Estimates for ideal, clean interfaces

| formula | method | remark | work of separation [J/m²] |
|---|---|---|---|
| Zr (101̄0) on top of SrMg (100) | estimated r²SCAN+rVV10 | - | 2.01 |
| Cmcm VB(010) on Cmce LaOS(201) | estimated r²SCAN+rVV10 | this method failed a lab check: work of separation | 2.36 |
| CaZn₂As₂ (0001) on top of SrS (100) | estimated r²SCAN+rVV10 | - | 0.59 |
| Fm-3m MgS(100) on P-1 HfZrO4(001) [baddeleyite (001)] | estimated r²SCAN+rVV10 | - | 1.77 |